Formula & Space group & Functional & Optical dielectric constant \\
\hline
CuSc3O6 & R3m & ML-HSEsol & 5.3 \\
orthorhombic PbPt$_2$O$_6$ & Pbcn, #60 & ML-hybrid DFT (HSE06) & 7.9 \\
monoclinic Ca$_2$CrTiO$_6$ & P2$_1$/c, #14 & ML-DFT (r2SCAN) & 7.1 \\
orthorhombic CoNbO$_4$ & Pbcn, #60 & ML-DFT (r2SCAN) & 8 \\
triclinic KBiCu$_2$S$_3$ & P-1, #2 & ML-hybrid DFT (HSE06) & 7.1 \\
orthorhombic ZnMoON$_2$ & Fmm2, #42 & ML-hybrid DFT (HSE06) & 7.9 \\
monoclinic Na$_2$NiCoF$_6$ & P2$_1$/c, #14 & ML-r2SCAN+U and HSE06 & 2.2 \\
orthorhombic BaUCuAs$_3$ & Cmcm, #63 & ML-hybrid DFT (HSE06) & 14 \\